Surrogate-model predictions

With ML-predicted HSE, we obtain for a Cu_i-Ca_Zr pair in monoclinic ZrO2 a binding energy (positive if they attract) (Ca_Zr(0) + Cu_i(+2) → Ca_Zr–Cu_i(+2)) of 0.37 eV.
With surrogate HSE, we obtain for a Zr_Hf-K_Hf pair in HfO2 in Pca21 a binding energy (positive if they attract) (K_Hf(+1) + Zr_Hf(0) → K_Hf–Zr_Hf(+1)) of -0.01 eV.